# Predictions of a model fitted to DFT for known or invented materials (not calculations)

Ga2Ce3I2 [C2/m, #12] by ML-r2SCAN+rVV10 -> degree of spin polarisation at the Fermi energy 46 %
Fe5Ag [C2/m, #12] by ML-r2SCAN -> degree of spin polarisation at the Fermi energy -60 %